Wherever a method is named below, the value is a machine-learned estimate of what it would give, not a calculation or measurement. Some random noise has been added.

For the segregation energy (final minus initial energy as the dopant leaves the semiconductor interior for the best interface site) for the Pt interstitial at an interface site in the VCoSi/Si(111) stack (remark: an idealized interface), the ML-r2SCAN value is about -2.2 eV.
The interfacial work of separation (both surfaces relaxed, impurity retained by the one that binds it more strongly) obtained with ML-r2SCAN for matlockite-type BiOCl(001) coated with Bi(0001), with 1.29 ML of Cl at the boundary (remark: not checked against measurements) is 0.1 J/m2.
Within ML-r2SCAN, the energy of segregation (dopant at the optimal interface site minus dopant in the semiconductor) for an extra Nb atom between lattice sites at the buried interface of K-covered Si(001) (remark: an idealized interface) comes to -0.6 eV.
For an interface between Zr5Ge3 (Mn5Si3 type) and SiGe(001) containing substitutional S (remark: an idealized interface), the interface segregation energy (referenced to the dopant inside the semiconductor, negative if the best interface site attracts it) expected from ML-r2SCAN is -3.75 eV.
In ML-HSE06, the complex binding energy (sum of the two neutral formation energies minus that of the neutral pair) associated with the nearest-neighbour pair of Pd substituting for Zr and a single C interstitial in zircon, ZrSiO4 is 3.4 eV.
